Estimated by a model fitted to DFT

surrogate r²SCAN+rVV10 predicts that Nb(110) bonded to BN(0001) (layered boron nitride type) (remark: this method failed its lab check) has a work of separation (WoS) of 0.45 J m⁻².

surrogate r²SCAN+rVV10 predicts that NbGe2(10-10)/Cu3Al(100) has a work of interfacial separation of 2.44 J m⁻².

surrogate r²SCAN+rVV10 gives Ag(001) bonded to trigonal boria-structured B2O3(01−11) (remark: this method failed a lab check: a work of adhesion's change between two substrates) a work of separation (WoS) of 0.36 J m⁻².

surrogate r²SCAN+rVV10 predicts that ZrNi3(0001)/OsAl2(101) (remark: this method failed a lab check: work of separation) has a work of interfacial separation of 4.13 J m⁻².

surrogate r²SCAN+rVV10 gives Mn5Ge3(10-10)/Sr3SnO(100) a work of interfacial separation of 1.5 J m⁻².

surrogate r²SCAN+rVV10 predicts that P63/mmc Zn(0001) on Pm-3m LuMg(111) has a work of interfacial separation of 2.35 J m⁻².

surrogate r²SCAN+rVV10 gives Pd3Te2(010)/Au(111) a work of interfacial separation of 1.82 J m⁻².

surrogate r²SCAN+rVV10 gives Sn(110)/Ti(0001) a work of interfacial separation of 2.91 J m⁻².

surrogate r²SCAN+rVV10 gives CaMg2As2(0001)/GaSb(111)A a work of interfacial separation of 0.87 J m⁻².

surrogate r²SCAN+rVV10 predicts that I4/mcm Cr5B3(001) on Pm-3m TbZn(100) has a work of interfacial separation of 4.28 J m⁻².

surrogate r²SCAN+rVV10 predicts that P63/mmc NiSb(10-11) on Fm-3m ThN(100) has a work of interfacial separation of 2.52 J m⁻².

surrogate r²SCAN+rVV10 gives Ta2Ni(101)/AuZn(100) a work of interfacial separation of 3.96 J m⁻².

surrogate r²SCAN+rVV10 gives Gd2BiO2(001)/CrB4(101) a work of interfacial separation of 2.84 J m⁻².

surrogate r²SCAN+rVV10 predicts that VB2(10-11)/InN(11-20) (remark: this method failed a lab check: work of separation) has a work of interfacial separation of 1.95 J m⁻².

surrogate r²SCAN+rVV10 gives GaAs(111)A/Si(111) a work of interfacial separation of 1.91 J m⁻².

surrogate r²SCAN+rVV10 gives Ta2AlC(0001)/ZnRh2O4(111) (remark: this method failed a lab check: work of separation) a work of interfacial separation of 3.92 J m⁻².